Task: estimate the ML-r2SCAN+rVV10 result for a (0 0 1) slab of ordered Ba0.6Ca0.4Mg0.4Cd0.6Te2 (space group P1).
Answer: valence band maximum below the vacuum level 5.22 eV

Task: estimate the ML-r2SCAN result for a (1 0 0) slab of LaO12Y7 (space group C2/c).
Answer: valence band maximum below the vacuum level 4.56 eV

Q: What does ML-r2SCAN+rVV10 give for the (102) surface of Na7Al7Zn15CoS30 (space group I-42m)?
A: The valence band maximum below the vacuum level is 5.45 eV.

Task: estimate the ML-r2SCAN+rVV10 result for a (1 3 0) slab of BLiS4Zn2 (space group Pmc21).
Answer: valence band maximum below the vacuum level 6.14 eV

Task: estimate the ML-r2SCAN+rVV10 result for a (0 1 0) slab of Ge5Mn5O22Ti (space group Pmm2).
Answer: valence band maximum below the vacuum level 7.79 eV

Q: What does ML-r2SCAN+rVV10 give for a (1 0 2) slab of CaFSbZn (space group P4/nmm)?
A: The valence band maximum below the vacuum level is 3.56 eV.

Q: What does ML-r2SCAN give for the (102) surface of ZnMg3S4 (space group I-42m)?
A: The valence band maximum below the vacuum level is 6.59 eV.

Q: What does ML-r2SCAN+rVV10 give for the (001) surface of CaNi2O4 (space group I41/amd)?
A: The valence band maximum below the vacuum level is 4.70 eV.

Q: What does ML-r2SCAN give for a (0 0 1) slab of Ba2BiPZn (space group P21/m)?
A: The valence band maximum below the vacuum level is 2.44 eV.

Task: estimate the ML-r2SCAN result for a (11-20) slab of O3PdSn (space group R3c).
Answer: valence band maximum below the vacuum level 6.10 eV

Task: estimate the ML-r2SCAN result for a (1 0 1) slab of OsSSb (space group P21/c).
Answer: valence band maximum below the vacuum level 4.79 eV

Task: estimate the ML-r2SCAN result for the (10-11) surface of BaMg2Sb2 (space group P-3m1).
Answer: valence band maximum below the vacuum level 3.91 eV

Q: What does ML-r2SCAN give for a (10-14) slab of Ca4HfO6 (space group R-3c)?
A: The valence band maximum below the vacuum level is 4.39 eV.

Q: What does ML-r2SCAN+rVV10 give for a (0001) slab of AsKZn (space group P63/mmc)?
A: The valence band maximum below the vacuum level is 1.34 eV.

Task: estimate the ML-r2SCAN+rVV10 result for a (1 1 0) slab of BaI2In (space group I-42d).
Answer: valence band maximum below the vacuum level 4.31 eV

Task: estimate the ML-r2SCAN+U result for a (1 1 3) slab of AlCu3LiO5 (space group C2/m).
Answer: valence band maximum below the vacuum level 5.33 eV

Task: estimate the ML-r2SCAN result for a (1 0 1) slab of LaS2 (lanthanum disulfide) (space group P21/c).
Answer: valence band maximum below the vacuum level 4.92 eV

Task: estimate the ML-r2SCAN result for a (1 1 2) slab of CaRbSb (space group P4/nmm).
Answer: valence band maximum below the vacuum level 3.14 eV

Q: What does ML-r2SCAN give for a (0001) slab of La2O4Pb (space group R-3m)?
A: The valence band maximum below the vacuum level is 4.65 eV.

Task: estimate the ML-r2SCAN+rVV10 result for the (001) surface of C20H38N2O8 (space group P-1).
Answer: valence band maximum below the vacuum level 5.30 eV

Task: estimate the ML-r2SCAN result for the (10-1) surface of K3MgAlTiSe6 (space group C2).
Answer: valence band maximum below the vacuum level 4.75 eV

Task: estimate the ML-r2SCAN result for a (0 0 1) slab of AgAu2S4Ta (space group P-42m).
Answer: valence band maximum below the vacuum level 4.30 eV

Task: estimate the ML-r2SCAN result for a (1 1 -2) slab of F28Re3SnTl8 (space group Pm).
Answer: valence band maximum below the vacuum level 5.94 eV

Task: estimate the ML-r2SCAN result for the (100) surface of Ca2Mg2P3 (space group C2/m).
Answer: valence band maximum below the vacuum level 2.34 eV